Estimates, from a fitted model

Columns: ML-estimated shear wave velocity [km·s⁻¹]; ML-estimated formation enthalpy [eV per atom]; ML-estimated thermal conductivity [W/(m K)]; ML-estimated maximum zone-centre phonon frequency [meV]
CrSnTe3: 1.6 -0.31 1.2 31
Ba₂MgZnO₄: 2.7 -2.70 1.7 81
LuNi0.65Co0.35Sb: 2.5 -0.82 2.8 26
K₂N₂H₄O₇: 2.0 -0.91 1.3 330
SnBiTe3 (R-3): 1.5 -0.22 0.65 22
Mg₂.₉₉Er₀.₀₁Sb₂: 2.0 -0.49 1.6 31
TmCoBi: 2.0 -0.51 1.9 27
TbAgAs₂Cd (P3̄m1, #164): 2.1 -0.71 1.5 26